Task: estimate the ML-r²SCAN result for amorphous Hf92Sr8 oxynitride with 21% N (remark: a learned potential made the glass).
Answer: low-frequency dielectric constant 20.6

Task: estimate the ML-r²SCAN result for a-Te-Si-Ti (29 at.% Si and 24 at.% Ti, balance Te) (remark: a learned potential made the glass).
Answer: low-frequency dielectric constant 17.1

Q: What does ML-r²SCAN give for amorphous gallium zirconium oxide (Zr/(Ga+Zr) = 0.32) (remark: a learned potential made the glass)?
A: The low-frequency dielectric constant is 14.8.

Q: What does ML-r²SCAN give for amorphous titanium lithium lanthanum aluminum oxide (Li/(Ti+Li+La+Al) = 0.34, La/(Ti+Li+La+Al) = 0.25, Al/(Ti+Li+La+Al) = 0.06) (remark: a learned potential made the glass)?
A: The low-frequency dielectric constant is 19.2.

Task: estimate the ML-r²SCAN result for amorphous zinc silicon tin oxide (Si/(Zn+Si+Sn) = 0.31, Sn/(Zn+Si+Sn) = 0.17) (remark: a learned potential made the glass).
Answer: low-frequency dielectric constant 10.0

Task: estimate the ML-r²SCAN result for amorphous Mo54Ta28Zr18 oxide (remark: a learned potential made the glass).
Answer: low-frequency dielectric constant 15.3

Task: estimate the ML-r²SCAN result for a-Se-Si-Ge (27 at.% Si and 11 at.% Ge, balance Se) (remark: a learned potential made the glass).
Answer: low-frequency dielectric constant 7.44

Q: What does ML-r²SCAN give for a-H-Ca-N-C (22 at.% Ca, 13 at.% N and 11 at.% C, balance H, 2.002 g/cm3) (remark: a learned potential made the glass)?
A: The low-frequency dielectric constant is 10.0.